Estimated by a model fitted to DFT

compound & functional & remark & ideal work of separation [J m⁻²] \\
\hline
Tc(10-10) covered by NiSi$_{2}$(111) & ML-estimated r2SCAN+rVV10 & - & 3.77 \\
OsAl$_{2}$(101) covered by HoMg(110) & ML-estimated r2SCAN+rVV10 & this method failed a lab check: work of separation & 2.99 \\
Fm-3m Pd(111) on I4/mcm RbN3(100) & ML-estimated r2SCAN+rVV10 & this method failed a lab check: work of separation & 0.76 \\
Pm-3m TbHg(100) on I4/mmm Ba4Sb2O(001) & ML-estimated r2SCAN+rVV10 & this method failed a lab check: work of separation & 1.22 \\